Calculated results with some random noise added

| Compound | Space group | System | Functional | Remark | Result |
|---|---|---|---|---|---|
| Si | - | complex of substitutional Pt and a Na interstitial | approximate HSE06 | - | binding energy of the complex (Pt(Si) (q = 0) + Na(i) (q = +1) ⇌ (Pt(Si)–Na(i)) (q = +1), > 0 is attractive) -0.01 eV |
| 4H-CSi | P6_3mc | complex of a C self-interstitial and a F interstitial | approximate HSE06 | the host may rearrange around C_i–F_i(0) | binding energy of the complex (neutral pair from neutral constituents, > 0 is attractive) 3.64 eV |